Estimated by a model fitted to DFT

We ran surrogate r2SCAN on Cd on the B site paired with a B vacancy with charge -4 in BAs (zinc-blende) and found that its hopping barrier for long-range diffusion is 3.89 eV.